Learned estimates of DFT results for materials that may not exist (not simulated directly)

bilayer NaNH3I | ML-r²SCAN+rVV10 (remark: this method failed a lab check) | work of separation 0.28 J/m²
bilayer HfNI | ML-r²SCAN+rVV10 (remark: this method failed a lab check) | work of separation 0.28 J/m²